Estimated by a model fitted to DFT

We ran ML-predicted r2SCAN+rVV10 on an α-Ga(111)/cubic LuMg(110) stack and found that its interface separation energy is 2.5 J/m².